Surrogate-model predictions

| Crystal | Symmetry | Case | Functional | Remark | Result |
|---|---|---|---|---|---|
| bixbyite In2O3 | Ia-3 | Hf on In's site next to interstitial Na | ML-HSE06 | - | binding energy with pair and constituents neutral -0.32 eV |
| InGaZnO4 | P2/m | Re occupying one Ga site with the In monovacancy as its nearest neighbour, an ordered alloy | ML-estimated HSE06 | - | binding energy (positive if they attract) (Fermi level at mid-gap) 3.5 eV |
| InGaAs2 | P-4m2 | +2 state of interstitial Cd atoms, ordered zinc-blende | surrogate r2SCAN | - | migration barrier 0.73 eV |
| beta-Ga2O3 | C2/m | Te on O's site next to interstitial vanadium (V, which isn't a vacancy) | ML-predicted hybrid DFT (HSE06) | shallow levels aren't counted | (2+/3+) defect level above the top of the valence band 1.97 eV |
| bixbyite Sc2O3 | - | extra, interstitial Cr atom beside a Be_i interstitial | surrogate HSE06 | - | stabilization energy of the pair in Be_i(+2) + Cr_i(+3) → Be_i–Cr_i(+5) -1.29 eV |
| monoclinic HfO2 | P21/c | interstitial Be next to interstitial Cu | ML-predicted HSE06 | - | binding energy of the complex formed via Be_i(0) + Cu_i(-1) → Be_i–Cu_i(-1) 0.65 eV |
| YOF | R-3m | +2 state of Sn interstitial, rhombohedral | estimated HSE06 | - | migration barrier 1.71 eV |
| InP (indium(III) phosphide) | - | defect pair of an interstitial vanadium atom and an As atom occupying an In lattice site | ML-predicted HSE06 | - | binding energy (positive if they attract) (As_In(0) + vanadium_i(0) → As_In–vanadium_i(0)) 1.09 eV |
| c-BN | - | substitutional Sn on the B site as a nearest neighbour of the Sn_B substitutional defect | surrogate HSE06 | shallow levels aren't counted | +2/0 level, VBM-referenced 4.15 eV |
| hexagonal GeO2 | - | nearest-neighbor pair of Ti replacing a Ge atom and a F atom occupying an O site | ML-HSE06 | - | binding energy, neutral complex from neutral partners 0.34 eV |
| monoclinic ZrO2 | P21/c | Sc on Zr's site next to interstitial Cr | ML-predicted HSE06 | - | binding energy associated with Sc_Zr(-1) + Cr_i(+1) → Sc_Zr–Cr_i(0) 0.49 eV |
| rock-salt MgO | - | K occupying one Mg site and Na on the Mg sublattice on neighbouring sites | estimated HSE06 | - | binding energy (positive if they attract) (Fermi level at the conduction band's bottom) -0.35 eV |
| zinc-blende BAs | - | interstitial Be atom in the +2 charge state | ML-r2SCAN | - | hopping barrier for long-range diffusion 0.95 eV |
| 4H-SiC | - | F_C-F_C pair | estimated HSE06 | - | binding energy (positive if they attract) (F_C(0) + F_C(0) → F_C–F_C(0)) 2.36 eV |
| Hf0.5Zr0.5O2 in hafnia's polar orthorhombic form, with Hf and Zr in alternate (001) planes | - | Br on O's site next to O on Zr's site | ML-HSE06 | shallow levels aren't counted | location of ε(-2/-3) above the valence band edge 4.01 eV |
| Si-I | - | H interstitial directly beside Cu at an interstitial site | ML-HSE06 | shallow levels aren't counted | +2/0 thermodynamic level below the CBM 1.1 eV |
| w-AlN | - | B at an Al site paired with interstitial Be | ML-predicted HSE06 | - | binding energy (Fermi level at the conduction band's bottom) 1.2 eV |
| α-quartz SiO2 | - | interstitial Fe next to interstitial K | estimated HSE06 | shallow levels aren't counted | +3/+2 level, VBM-referenced 0.88 eV |
| wurtzite BeO | P6$_3$mc, no. 186 | interstitial H atom complexed with an interstitial vanadium atom | ML-DFT-HSE06 | - | binding energy of the complex (H$_{\mathrm{i}}^{-1}$ + vanadium$_{\mathrm{i}}^{-1}$ -> (H$_{\mathrm{i}}$-vanadium$_{\mathrm{i}}$)$^{-2}$, positive if bound) 0.42 eV |
| wurtzite ZnO | - | Fe on the Zn sublattice in the first coordination shell of P substituting for Zn | surrogate HSE06 | - | binding energy (positive if they attract) (Fermi level at the conduction band's bottom) 0.3 eV |
| diamond | - | complex of As substituting for C and a Ni atom at an interstitial site | estimated HSE06 | - | neutral binding energy 2.64 eV |
| A-La2O3 | - | B on the La site next to an O_i interstitial | surrogate HSE06 | shallow levels aren't counted | transition level for 0/-2 relative to the VBM 1.93 eV |
| bulk 2H-WSe2 | - | vacancy of Se next to interstitial C | ML-estimated HSE06 | shallow levels aren't counted | distance of the 0/-1 level below the conduction band 0.14 eV |
| wurtzite GaN | - | C at a site normally held by N and one Ca atom in place of a host Ga atom side by side | ML-estimated HSE06 | shallow levels aren't counted | 0/-1 charge-state transition energy above the VBM 0.84 eV |
| zinc-blende GaP | F-43m | Be occupying one Ga site adjacent to the Sc_Ga substitutional defect | ML-HSE06 | - | binding energy associated with Be_Ga(-1) + Sc_Ga(0) → Be_Ga–Sc_Ga(-1) 0.05 eV |
| zircon (ZrSiO4) | - | Ti on Zr's site next to a vacancy of Si | ML-HSE06 | - | binding energy for Ti_Zr(+1) + v_Si(0) → Ti_Zr–v_Si(+1) 0.78 eV |
| α-Al2O3 | - | Zn occupying one Al site paired with a single Be atom replacing Al at nearest-neighbour distance | ML-predicted HSE06 | - | binding energy with pair and constituents neutral 0.56 eV |
| ZB GaAs | - | Ti-on-Ga substitution immediately neighbouring a single Al atom replacing Ga | surrogate HSE06 | - | neutral complex dissociation energy -0.01 eV |
| ZnTe | F-43m | N migration by the interstitial mechanism, zinc-blende, charge +1 | ML-HSE06 | - | long-range migration barrier 0.9 eV |
| zinc-blende SiGe | - | Sn_Ge substitutional defect in the first coordination shell of the O-on-Si substitution, an ordered alloy | ML-predicted HSE06 | shallow levels aren't counted | +1/0 level, VBM-referenced 0.28 eV |
| cassiterite (SnO2) | - | first-neighbour pair formed by substitutional La on the Sn site and one O atom in an interstitial position | ML-HSE06 | - | binding energy (positive if they attract) (La_Sn(0) + O_i(+1) → La_Sn–O_i(+1)) 1.52 eV |
| β-Si3N4 | - | V_N-Na_i pair | ML-predicted HSE06 | shallow levels aren't counted | -1/-2 thermodynamic level (from VBM) 4.82 eV |